Machine-learning estimates, not calculations

- Ag(111) on BaSO4(100) (baryte structure): ML-predicted r2SCAN+rVV10 (remark: this method failed a lab check: a work of adhesion's change between two substrates) interface separation energy 0.42 J/m²
- AcH$_{2}$(110) on Hf$_{3}$Si$_{2}$(110): ML-predicted r2SCAN+rVV10 work of separation per unit area 1.86 J/m²
- NbPd$_{3}$(001) on Ti(10$\bar{1}$1): ML-predicted r2SCAN+rVV10 work of separation per unit area 5.03 J/m²
- KNO$_{3}$(11$\bar{2}$0) on AlTaO$_{4}$(001): ML-predicted r2SCAN+rVV10 work of separation per unit area 0.4 J/m²